Surrogate-model predictions

We ran ML-predicted r2SCAN+rVV10 on Zr2Se(010) on top of Pd2Si(0001) and found that its work of separation is 3.05 J/m^2. When AlInAs2(001) [zincblende (100)] on top of InN(11-20) is calculated with ML-predicted r2SCAN+rVV10, the work of separation is 1.55 J/m^2. When Hf2S(10-12) on top of PbTe(100) is calculated with ML-predicted r2SCAN+rVV10 (remark: this method failed a lab check: work of separation), the work of separation is 2.17 J/m^2. We ran ML-predicted r2SCAN+rVV10 on Pb(001)/B-terminated rhombohedral MoB2-type MoB2(0001) (remark: this method has passed no lab check, and failed one on pairs that react) and found that its work of separation is 1.43 J/m^2.